ML estimates for real and hypothetical materials

compound  symmetry  functional  E_form [eV atom⁻¹]
Cr1 K2 Pu1 Te4  P2/m  ML-r2SCAN+rVV10  -1.1
Bi1 Ir1 O9 Pb2 Ti3  Cmmm  ML-r²SCAN  -2.2
N4 Sc5  C2/m  ML-r²SCAN  -2.0
Dy3 H2 Tl1  Immm  ML-r²SCAN  -0.6